# Values estimated by a neural network for materials that may not exist

Q: What does ML-r²SCAN give for Ru2Ir13 in P-1?
A: The resistivity times mean free path along worst axis is 6.1 ×10⁻¹⁶ Ω m².

Task: estimate the ML-r²SCAN result for Zr4Cr4Si7 in I4/mmm.
Answer: cohesive energy 5.24 eV/atom

Task: estimate the ML-r²SCAN result for YSmCo2As2 in P-3m1.
Answer: reflectance (550 nm) 43.0 %

Q: What does ML-r²SCAN give for MgZrRhPd in F-43m?
A: The Poisson ratio is 0.396.

Q: What does ML-r2SCANh give for Ba2Ga2O5 in Ima2?
A: The predicted least direct gap is 3.08 eV.

Task: estimate the ML-r²SCAN result for Sn2Ta2O9 in C2/c.
Answer: highest longitudinal phonon frequency at gamma 909 cm-1

Task: estimate the ML-r²SCAN result for CoPt9Bi2 in C222.
Answer: Debye temperature 201 K

Task: estimate the ML-r2SCAN+rVV10 shifted to the HSE06 gap result for AgGaOSe in I212121.
Answer: predicted onset above band gap 0.202 eV

Task: estimate the ML-r²SCAN result for La17GdO24Cl6 in P1.
Answer: vibrational free energy (100 K) 41.3 meV/atom

Task: estimate the ML-r²SCAN result for Hf3ScTi2P2C2 in Cmmm.
Answer: mean sound speed 3.96 km/s

Task: estimate the ML-r2SCAN+rVV10 result for Si16H24Br2N4O2S2 in P-1.
Answer: distance to the next conduction band 0.21 eV

Task: estimate the ML-PBEsol+U result for Rh3TlF8 in P1.
Answer: largest clamped film e31f 0.47 C/m²